These calculated values have been blurred a little, so none is exact

approximate HSE06 predicts that Ti on Ga's site next to a vacancy of Ga in beta-Ga2O3 [C2/m] (remark: v_Ga can rearrange into a lower defect) has a binding energy of the complex formed via Ti_Ga(+1) + v_Ga(-3) → Ti_Ga–v_Ga(-2) of 2.17 eV.